Estimated by a model fitted to DFT

## monoclinic zirconia, O monovacancy neighboring Cd incorporated on the Zr sublattice
surrogate HSE06 results
pair binding energy for EF at midgap (energy cost of separating the pair): 1.67 eV

## h-BN (P63/mmc), Re on B's site next to interstitial C
estimated HSE06 results
pair binding energy for Re_B^{0} + C_i^{2-} → (Re_B-C_i)^{2-} (energy cost of separating the pair): 2.97 eV

## α-quartz silica (P3_221, trigonal), O monovacancy neighboring an O-on-Si antisite
surrogate HSE06 results
pair binding energy for O_Si^{2-} + V_O^{0} → (O_Si-V_O)^{2-} (energy cost of separating the pair): 2.13 eV

## silicon-I, interstitial O neighboring interstitial Fe
ML-estimated HSE06 results
pair binding energy for EF at the CBM (energy cost of separating the pair): 0.43 eV

## monoclinic hafnium oxide, B incorporated on the Hf sublattice neighboring B incorporated on the Hf sublattice
ML-HSE06 results
pair binding energy for neutral defects (energy cost of separating the pair): 1.57 eV

## α-alumina (R-3c, rhombohedral), interstitial K neighboring N incorporated on the O sublattice
ML-estimated HSE06 results
pair binding energy for N_O^{2+} + K_i^{1+} → (N_O-K_i)^{3+} (energy cost of separating the pair): -0.48 eV

## beta-silicon nitride (P6_3/m, hexagonal), Be incorporated on the Si sublattice neighboring B incorporated on the Si sublattice
ML-HSE06 results
pair binding energy for neutral defects (energy cost of separating the pair): 0.95 eV

## quartz-type germanium dioxide, S incorporated on the O sublattice neighboring Mg incorporated on the Ge sublattice
ML-HSE06 results
pair binding energy for Mg_Ge^{1+} + S_O^{2+} → (Mg_Ge-S_O)^{3+} (energy cost of separating the pair): 4.83 eV

## wurtzite zinc oxide (P6_3mc, hexagonal), Zn monovacancy neighboring Ni incorporated on the Zn sublattice
ML-HSE06 results
pair binding energy for neutral defects (energy cost of separating the pair): 0.71 eV

## ordered Hf0.5Zr0.5O2 (Pc, monoclinic), Na incorporated on the Zr sublattice neighboring Al incorporated on the Zr sublattice, ordered alloy phase
ML-estimated HSE06 results
pair binding energy for EF at midgap (energy cost of separating the pair): -0.06 eV

## rhombohedral lanthanum aluminate (R-3c, rhombohedral), Na incorporated on the Al sublattice neighboring F incorporated on the O sublattice
ML-predicted HSE06 results
pair binding energy for F_O^{1+} + Na_Al^{0} → (F_O-Na_Al)^{1+} (energy cost of separating the pair): 0.7 eV

## 3C-SiC (F-43m), interstitial Cl next to interstitial K
ML-predicted HSE06 results
pair binding energy for EF at the VBM (energy cost of separating the pair): -0.03 eV

## sinoite (disilicon dinitride oxide), interstitial Li neighboring interstitial K
ML-estimated HSE06 results
pair binding energy for K_i^{1+} + Li_i^{1+} → (K_i-Li_i)^{2+} (energy cost of separating the pair): -0.56 eV

## hexagonal La2O3 (P-3m1), Se on O's site next to a vacancy of O
ML-estimated HSE06 results
pair binding energy for Se_O^{0} + V_O^{0} → (Se_O-V_O)^{0} (energy cost of separating the pair): 0.4 eV

## wurtzite gallium nitride (P6_3mc, hexagonal), Ta incorporated on the Ga sublattice neighboring Hf incorporated on the Ga sublattice
ML-predicted HSE06 results
pair binding energy for Hf_Ga^{1+} + Ta_Ga^{1+} → (Hf_Ga-Ta_Ga)^{2+} (energy cost of separating the pair): -0.22 eV

## zinc-blende ZnSe (F-43m, cubic), W incorporated on the Zn sublattice neighboring Ga incorporated on the Zn sublattice
ML-estimated HSE06 results
pair binding energy for Ga_Zn^{1+} + W_Zn^{2+} → (Ga_Zn-W_Zn)^{3+} (energy cost of separating the pair): -0.57 eV

## zinc-blende Si0.5Ge0.5, I incorporated on the Si sublattice neighboring F incorporated on the Ge sublattice, ordered alloy phase
ML-estimated HSE06 results
pair binding energy for F_Ge^{1-} + I_Si^{0} → (F_Ge-I_Si)^{1-} (energy cost of separating the pair): 2.33 eV

## bixbyite indium oxide (Ia-3, cubic), interstitial F neighboring Na incorporated on the In sublattice
ML-HSE06 results
pair binding energy for Fermi level at the host's own trapped hole's level (energy cost of separating the pair): 1.03 eV

## ZB gallium arsenide, interstitial Be neighboring Se incorporated on the As sublattice
ML-estimated HSE06 results
pair binding energy for neutral defects (energy cost of separating the pair): 0.3 eV

## zinc-blende indium phosphide, Te incorporated on the P sublattice neighboring S incorporated on the P sublattice
ML-estimated HSE06 results
pair binding energy for S_P^{1+} + Te_P^{1+} → (S_P-Te_P)^{2+} (energy cost of separating the pair): -0.29 eV

## HfSiO4 (I41/amd), Fe on Hf's site next to interstitial Na
ML-predicted HSE06 results
pair binding energy for Fe_Hf^{1-} + Na_i^{1+} → (Fe_Hf-Na_i)^{0} (energy cost of separating the pair): 1 eV

## zinc-blende gallium phosphide, Te incorporated on the P sublattice neighboring C incorporated on the P sublattice
ML-estimated HSE06 results
pair binding energy for C_P^{1-} + Te_P^{1+} → (C_P-Te_P)^{0} (energy cost of separating the pair): 0.46 eV

## zinc-blende ZnS (F-43m, cubic), Hf incorporated on the Zn sublattice neighboring C incorporated on the S sublattice
ML-HSE06 results
pair binding energy for C_S^{1-} + Hf_Zn^{2+} → (C_S-Hf_Zn)^{1+} (energy cost of separating the pair): 1.52 eV

## anatase titanium dioxide, Si incorporated on the Ti sublattice neighboring Si incorporated on the Ti sublattice
estimated HSE06 results
pair binding energy for Si_Ti^{1+} + Si_Ti^{1+} → (Si_Ti-Si_Ti)^{2+} (energy cost of separating the pair): 0.47 eV

## cubic scandium oxide, interstitial Cu neighboring As incorporated on the Sc sublattice
ML-predicted HSE06 results
pair binding energy for As_Sc^{2+} + Cu_i^{2+} → (As_Sc-Cu_i)^{4+} (energy cost of separating the pair): -0.54 eV

## 2H-aluminum nitride, interstitial Na neighboring P incorporated on the N sublattice
ML-HSE06 results
pair binding energy for EF at the CBM (energy cost of separating the pair): 0.61 eV

## ZnTe (F-43m), Cl on Te's site next to interstitial vanadium (V, which isn't a vacancy)
estimated HSE06 results
pair binding energy for EF at the VBM (energy cost of separating the pair): -0.35 eV

## rutile tin dioxide, Sc incorporated on the Sn sublattice neighboring Ge incorporated on the Sn sublattice
estimated HSE06 results
pair binding energy for neutral defects (energy cost of separating the pair): 0.33 eV

## cubic yttrium oxide (Ia-3, cubic), interstitial H neighboring Li incorporated on the Y sublattice
ML-HSE06 results
pair binding energy for EF at the CBM (energy cost of separating the pair): -0.5 eV